# Machine-learning estimates for known or invented materials

amorphous Ga0.7Si0.3N1.1 on 4H-SiC
functional: ML-r²SCAN with hybrid band edges
remark: a learned potential made the glass; this method failed a lab check
electron injection barrier: -0.17 eV

amorphous Ta0.6Si0.4O2.3 on an InGaAs2 substrate
functional: ML-r²SCAN with hybrid band edges
remark: a learned potential made the glass; this method failed a lab check
electron injection barrier: 2.37 eV

amorphous Zr0.9Nb0.1O1.25Y0.53 on GaN
functional: ML-r²SCAN with hybrid band edges
remark: a learned potential made the glass; this method failed a lab check
electron injection barrier: 0.93 eV

amorphous Si0.8Pr0.2O1.16N0.5 on GaN
functional: ML-r²SCAN with hybrid band edges
remark: a learned potential made the glass; this method failed a lab check; 4f levels left out
electron injection barrier: 2.81 eV